Surrogate-model predictions

molybdenum diboride (10$\bar{1}$1) (R$\bar{3}$m) on a titanium dioxide (100) (P4$_2$/mnm) substrate; ML-r2SCAN+rVV10 (remark: this method failed a lab check: work of separation); ideal work of separation: 2.27 J m⁻²
niobium(110) (Im$\bar{3}$m) on a ditantalum silicide (101) (I4/mcm) substrate; ML-r2SCAN+rVV10; ideal work of separation: 4.22 J m⁻²
tetracalcium trialuminate (100) (I$\bar{4}$3m) on a zinc telluride (100) (F$\bar{4}$3m) substrate; ML-r2SCAN+rVV10; ideal work of separation: 0.74 J m⁻²
PdCu$_3$(110) (Pm$\bar{3}$m) on a magnesium(10$\bar{1}$1) (P6$_3$/mmc) substrate; ML-r2SCAN+rVV10; ideal work of separation: 2.84 J m⁻²
Pd$_3$Sn(110) (Pm$\bar{3}$m) on an AuZn(110) (Pm$\bar{3}$m) substrate; ML-r2SCAN+rVV10; ideal work of separation: 3.02 J m⁻²
niobium-tin(100) (Pm$\bar{3}$n) on a Gd$_2$BiO$_2$(001) (I4/mmm) substrate; ML-r2SCAN+rVV10; ideal work of separation: 3.05 J m⁻²
tin sesquisulfide (001) (Pnma) on a sodium hydride (100) (Fm$\bar{3}$m) substrate; ML-r2SCAN+rVV10; ideal work of separation: 0.27 J m⁻²
YCo$_5$(10$\bar{1}$0) (P6/mmm) on a titanium nitride (100) (Fm$\bar{3}$m) substrate; ML-r2SCAN+rVV10; ideal work of separation: 2.8 J m⁻²
BaMoO$_3$(100) (Pm$\bar{3}$m) on an Ir$_2$Si(001) (Pnma) substrate; ML-r2SCAN+rVV10; ideal work of separation: 2.07 J m⁻²
tungsten disilicide (110) (I4/mmm) on an YbIn(100) (Pm$\bar{3}$m) substrate; ML-r2SCAN+rVV10; ideal work of separation: 2.51 J m⁻²
titanium diboride (10$\bar{1}$2) (P6/mmm) on a CaZn$_2$As$_2$(0001) (P$\bar{3}$m1) substrate; ML-r2SCAN+rVV10 (remark: this method failed a lab check: work of separation); ideal work of separation: 2.06 J m⁻²
Y$_2$BiO$_2$(101) (I4/mmm) on a niobium monoboride (111) (Cmcm) substrate; ML-r2SCAN+rVV10; ideal work of separation: 1.88 J m⁻²
SrGa$_4$(101) (I4/mmm) on a CuAu(101) (P4/mmm) substrate; ML-r2SCAN+rVV10; ideal work of separation: 2.14 J m⁻²
ThNi$_2$(10$\bar{1}$0) (P6/mmm) on a discandium carbide (01$\bar{1}$1) (P$\bar{3}$m1) substrate; ML-r2SCAN+rVV10; ideal work of separation: 3.43 J m⁻²
TbHg(111) (Pm$\bar{3}$m) on a magnesium(0001) (P6$_3$/mmc) substrate; ML-r2SCAN+rVV10; ideal work of separation: 1.54 J m⁻²
lutetium(10$\bar{1}$0) (P6$_3$/mmc) on a scandium monosilicide (111) (Cmcm) substrate; ML-r2SCAN+rVV10; ideal work of separation: 2.31 J m⁻²
potassium(110) bonded to yttrium fluoride (111); ML-r2SCAN+rVV10 (remark: this method failed a lab check: a work of adhesion's change between two substrates); ideal work of separation: 0.51 J m⁻²
BaPd(010) (Cmcm) on a palladium silicide (10$\bar{1}$0) (P$\bar{6}$2m) substrate; ML-r2SCAN+rVV10; ideal work of separation: 1.79 J m⁻²
Im-3m Nb(111) on Pnma Sr2Si(010); ML-r2SCAN+rVV10 (remark: this method failed a lab check: work of separation); ideal work of separation: 2.29 J m⁻²
Pnma SrCaGe(001) on Pnnm In4Se3(100); ML-r2SCAN+rVV10; ideal work of separation: 1.29 J m⁻²
Cmcm LaRh(010) on Pm-3m Ti3AlC(100); ML-r2SCAN+rVV10; ideal work of separation: 2.81 J m⁻²
Pt$_3$Ge(211) (I4/mcm) on a LaRh$_2$(111) (Fd$\bar{3}$m) substrate; ML-r2SCAN+rVV10; ideal work of separation: 3.42 J m⁻²
P6/mmm MgB2(10-11) on F-43m CdSe(100); ML-r2SCAN+rVV10 (remark: this method failed a lab check: work of separation); ideal work of separation: 1.13 J m⁻²
P63/mmc Mg(10-10) on Pm-3n Nb3Ge(100); ML-r2SCAN+rVV10; ideal work of separation: 2.49 J m⁻²
Y$_5$Si$_3$(0001) (P6$_3$/mcm) on a SrMg$_2$Bi$_2$(0001) (P$\bar{3}$m1) substrate; ML-r2SCAN+rVV10 (remark: this method failed a lab check: work of separation); ideal work of separation: 2.16 J m⁻²
CoSn(20$\bar{2}$1) (P6/mmm) on a hafnium carbide (100) (Fm$\bar{3}$m) substrate; ML-r2SCAN+rVV10; ideal work of separation: 2.02 J m⁻²
Im-3m Mo(110) on Cmcm ScSi(111); ML-r2SCAN+rVV10; ideal work of separation: 4.18 J m⁻²
Pm(0001) (P6$_3$/mmc) on a zinc telluride (100) (F$\bar{4}$3m) substrate; ML-r2SCAN+rVV10 (remark: this method failed a lab check: work of separation); ideal work of separation: 1.94 J m⁻²
Pnma IrSi(011) on P6/mmm SrPd5(10-10); ML-r2SCAN+rVV10; ideal work of separation: 3.28 J m⁻²
PdCu$_3$(100) (Pm$\bar{3}$m) on a gallium oxide (0001) (R$\bar{3}$c) substrate; ML-r2SCAN+rVV10 (remark: this method failed a lab check: work of separation); ideal work of separation: 1.5 J m⁻²
BaMoO$_3$(100) (Pm$\bar{3}$m) on a barium magnesium fluoride (010) (Cmc2$_1$) substrate; ML-r2SCAN+rVV10 (remark: this method failed a lab check: work of separation); ideal work of separation: 1.12 J m⁻²
lead(001) bonded to yttrium tantalate ($\bar{1}$11); ML-r2SCAN+rVV10 (remark: this method failed a lab check: a work of adhesion's change between two substrates); ideal work of separation: 0.37 J m⁻²